Surrogate-model predictions

| Compound | Functional | Remark | Result |
|---|---|---|---|
| Ba4As2O(110)/BiF3(100) | estimated r²SCAN+rVV10 | - | ideal work of separation (W_sep) 1.27 J/m2 |
| CaGe2O5(010)/Pr2O2Se(0001) | estimated r²SCAN+rVV10 | - | ideal work of separation (W_sep) 1.07 J/m2 |
| Hf5Ge3(10-10)/Hf5Al3N(10-10) | estimated r²SCAN+rVV10 | - | ideal work of separation (W_sep) 4.33 J/m2 |
| F-43m CdTe(110) on P21/c Ag2SiS3(001) | estimated r²SCAN+rVV10 | - | ideal work of separation (W_sep) 0.32 J/m2 |
| RuO2(101)/BaI2(001) | estimated r²SCAN+rVV10 | this method failed a lab check: work of separation | ideal work of separation (W_sep) 0.69 J/m2 |
| ErMg(111)/α-W(110) | estimated r²SCAN+rVV10 | - | ideal work of separation (W_sep) 3.25 J/m2 |
| fcc Co(100)/HoMg(100) | estimated r²SCAN+rVV10 | - | ideal work of separation (W_sep) 3.21 J/m2 |
| I4/mmm Pa(101) on Pnma TiSi(001) | estimated r²SCAN+rVV10 | - | ideal work of separation (W_sep) 3.58 J/m2 |
| Pb(100)/Y3Ge5(011) | estimated r²SCAN+rVV10 | - | ideal work of separation (W_sep) 1.09 J/m2 |
| R-3c Ni3C(11-23) on C2/c LuNbO4(010) | estimated r²SCAN+rVV10 | this method failed a lab check: work of separation | ideal work of separation (W_sep) 1.04 J/m2 |
| CoPt(001)/LaCd(100) | estimated r²SCAN+rVV10 | - | ideal work of separation (W_sep) 3.75 J/m2 |
| Re(0001) on berlinite-type AlPO4(10−12) | estimated r²SCAN+rVV10 | this method failed a lab check: a work of adhesion's change between two substrates | separation work 1.02 J/m2 |